These calculated values have been blurred a little, so none is exact

4H-SiC, N_C-V_Si pair by approximate HSE06 (remark: N_C–v_Si can rearrange into a lower defect; v_Si can rearrange into a lower defect) → binding energy (positive if they attract) (Fermi level at the valence band's top) 0.8 eV
HfZrO4 (space group Pc), diffusing Si interstitials in charge state +4, ordered ferroelectric by approximate r2SCAN → long-range migration barrier (along [1 0 0]) 1.82 eV
β-Ga2O3 (space group C2/m), In on Ga's site next to interstitial H by approximate HSE06 → binding energy in the neutral charge state -0.3 eV
α-Al2O3, N_O-N_O complex by approximate HSE06 → binding energy of the complex formed via N_O(0) + N_O(0) → N_O–N_O(0) 0.76 eV
HfO2 (space group Pca21), Al_Hf-La_Hf pair by approximate HSE06 (remark: the host may rearrange around Al_Hf–La_Hf(+1); the host may rearrange around Al_Hf(+1); the host may rearrange around La_Hf(+2)) → equilibrium binding energy at the host's own trapped hole's level 0.96 eV
w-AlN, C_N-Si_Al pair by approximate HSE06 → binding energy for all-neutral constituents 5 eV
baddeleyite (ZrO2), single Hf atom replacing Zr paired with the Si_Zr substitutional defect at nearest-neighbour distance by approximate HSE06 → transition level above valence band (+1/0) 0.5 eV
hexagonal GaN, one C atom in place of a host Ga atom as a nearest neighbour of As on the N sublattice by approximate HSE06 (remark: As_N–C_Ga can rearrange into a lower defect) → complex binding energy for total charge +3 1.5 eV
beta-Si3N4, nearest-neighbor pair of a missing N atom and Ge replacing a Si atom by approximate HSE06 → -1/-2 level relative to the VBM 4.85 eV
silicon, In on Si's site next to interstitial Ni by approximate HSE06 → binding energy (positive if they attract) (between neutral defects) 0.6 eV
α-quartz SiO2 (space group P3221), Ge on Si's site next to Mg on Si's site by approximate HSE06 → association energy for Ge_Si(0) + Mg_Si(-1) → Ge_Si–Mg_Si(-1) 0.32 eV
bixbyite In2O3, complex of a single C atom replacing O and Si on the In sublattice at nearest-neighbour separation by approximate HSE06 (remark: C_O–Si_In(+4) has rearranged away from the named sites; the host may rearrange around C_O(+4)) → binding energy for C_O(+4) + Si_In(+1) + e⁻ → C_O–Si_In(+4) 1.8 eV
zinc-blende GaAs (space group F-43m), extra, interstitial H atom beside C at an As site by approximate HSE06 → complex binding energy, C_As(-1) + H_i(+1) → C_As–H_i(0) 1.13 eV
Al (space group Fm-3m), N(i), fcc by approximate r2SCAN → hopping barrier for long-range diffusion (in all three dimensions) 0.96 eV
cubic Y2O3, Zr on Y's site next to Zr on Y's site by approximate HSE06 → energy of the +2/0 transition below the conduction band bottom 0.59 eV
rutile SnO2 (space group P42/mnm), In on the Sn sublattice in the first coordination shell of Zn substituting for Sn by approximate HSE06 (remark: the host may rearrange around In_Sn–Zn_Sn(-1)) → depth of the -1/-2 level below the CBM 0.94 eV